Surrogate-model predictions

{"formula": "α-quartz SiO2", "sg": "P3221", "case": "Be-Ca pair (BeSi–CaSi)", "xc": "ML-HSE06", "complex binding energy (positive means attraction) for Be_Si^2- + Ca_Si^- -> (Be_Si–Ca_Si)^3- [eV]": -0.42}